| Formula | Space group | System | Method | Remark | Result |
|---|---|---|---|---|---|
| BiIrNdO6 | R3 | - | ML-r²SCAN | - | formation energy -1.69 eV per atom |
| TiN(001) on SnO2(101) | - | - | ML-r2SCAN+rVV10 with HSE06 band edges | - | electron barrier -0.41 eV |
| Mg(0001) on GaPO4(01−12) | - | - | ML-r2SCAN+rVV10 with HSE06 band edges | - | electron barrier 1.78 eV |
| CuFe3Y2Sb6 | C2/m, No. 12 | - | ML-r²SCAN | - | shear modulus 32.2 GPa |
| Na2Ag2TeWO8 | Pbca, No. 61 | - | ML-r²SCAN | - | shear modulus 23.8 GPa |
| KDyS2(0001)/tetragonal BaTiO3(100), coincidence cell 3 | - | - | ML-r2SCAN+rVV10 with HSE06 band edges | 4f levels left out | valence offset (film less substrate) 2.78 eV |
| film of Ir3Ge7(110) on PrScO3(100), coincidence cell 2 | - | - | ML-r2SCAN+rVV10 | this method failed a lab check | work of separation 1.34 J/m² |
| NbScO3 | Pca21, No. 29 | neutral missing oxygen atom, O-rich | ML-r²SCAN | - | formation energy 6.08 eV |
| Sr6BiP4Pt12 | P63/mcm, No. 193 | - | ML-r²SCAN | - | estimated band gap 0.00 eV |
| Na3LuY2As6S18 | P-1, No. 2 | - | ML-r²SCAN | - | electronic permittivity by r2SCAN 5.36 |
| Pt6La2Si(20-1) surface | C2/m, No. 12 | - | ML-r²SCAN | - | work function 3.96 eV |
| monolayer h-BN in contact with Ag(110) | - | - | ML-r2SCAN+rVV10 with HSE06 band edges | this method failed a lab check | electron barrier 2.31 eV |
| In2LuGaCl6 | I41md | - | ML-r2SCAN+rVV10 | - | mean electron effective mass 0.85 electron masses |
| crystalline Ca3Ta on top of a-SiO2 | - | - | ML-r²SCAN | a learned potential made the glass | unrelaxed work of separation 3.44 J/m² |
| Ba12Sr4Ca9Cu2 | P4mm | - | ML-PBEsol | - | formation energy 0.03 eV per atom |
| calcium metasilicate (CaSiO3) | P-1, No. 2 | - | ML-r²SCAN | - | electronic permittivity by r2SCAN 2.76 |